| Crystal | Symmetry | Theory | Estimated band gap [eV] |
|---|---|---|---|
| GdY17Sc6O36 | Cm | ML-HSE06 | 5.70 |
| MoRuAs | Pnma, #62 | ML-HSE06 | 0.00 |
| Y10Ta4O25 | P4/n, #85 | ML-HSE06 | 4.95 |
| Cs2PtSb2 | Cmcm, #63 | ML-HSE06 | 1.26 |
| TiMnV2GaIr2O10 | Cm, #8 | ML-HSE06 | 2.01 |
| Na2Ti2O5·10H2O | C2, #5 | ML-HSE06 | 5.37 |
| Ra2SrPoO6 | R-3 | ML-HSE06 | 3.27 |
| AgHg2AlTe4 | I-4, #82 | ML-HSE06 | 0.94 |